These calculated values have been blurred a little, so none is exact.

The entry for the F-Lu pair (F_i–Lu_Hf) in m-HfO2 (remark: Lu_Hf–F_i(0) can rearrange into a lower defect; the host may rearrange around Lu_Hf–F_i(0); Lu_Hf–F_i can rearrange into a lower defect; the host may rearrange around F_i(0); F_i can rearrange into a lower defect) records the approximate HSE binding energy of the complex (isolated defects minus complex) for neutral pair from neutral constituents as about 0.46 eV.
Q: What is the approximate HSE binding energy of the complex (isolated defects minus complex) for neutral pair from neutral constituents for the vacancy-Mg pair (Va_Ga–Mg_Ga) in zinc-blende GaAs (F-43m, cubic) (remark: Mg_Ga–v_Ga(0) can rearrange into a lower defect; the host may rearrange around Mg_Ga–v_Ga(0); Mg_Ga–v_Ga can rearrange into a lower defect; v_Ga can rearrange into a lower defect)? A: about 1.2 eV.
Evaluating the binding energy of the complex (isolated defects minus complex) for neutral pair from neutral constituents for S on O's site next to interstitial Cu in alpha-quartz SiO2 (P3221) with approximate HSE gives about 0.89 eV.
With exchange and correlation described by approximate HSE, the binding energy of the complex (isolated defects minus complex) for neutral pair from neutral constituents for the Mg-Fe pair (Mg_Ga–Fe_Ga) in monoclinic Ga2O3 is 0.17 eV.
Approximate HSE puts the binding energy of the complex (isolated defects minus complex) for neutral pair from neutral constituents for the F-C pair (F_i–C_O) in monoclinic ZrO2 (remark: C_O–F_i(0) can rearrange into a lower defect; the host may rearrange around C_O–F_i(0); C_O–F_i can rearrange into a lower defect; the host may rearrange around F_i(0); F_i can rearrange into a lower defect) at 3.39 eV.
The approximate HSE data give the binding energy of the complex (isolated defects minus complex) for neutral pair from neutral constituents for the Zn-F pair (Zn_Ga–F_O) in monoclinic Ga2O3 as about 4.2 eV.
The binding energy of the complex (isolated defects minus complex) for neutral pair from neutral constituents for the N-Ga pair (N_O–Ga_Al) in corundum (Al2O3), according to approximate HSE, is 0.3 eV.
At the approximate HSE level, the binding energy of the complex (isolated defects minus complex) for neutral pair from neutral constituents for the H-Si pair (H_i–Si_Zn) in B4 ZnO is -0.2 eV.
For the vacancy-Mg pair (Va_P–Mg_In) in zinc-blende InP (F-43m, cubic), we find the approximate HSE binding energy of the complex (isolated defects minus complex) for neutral pair from neutral constituents to be about 1.9 eV.
